Estimated by a model fitted to DFT

Crystal & Space group & System & Method & Rate-limiting migration barrier [eV] \\
\hline
ZrO2 & P42/nmc & As migration by the vacancy mechanism, tetragonal, on O's site, paired with a vacancy of O, charge +3 & ML-estimated r2SCAN & 2.09 \\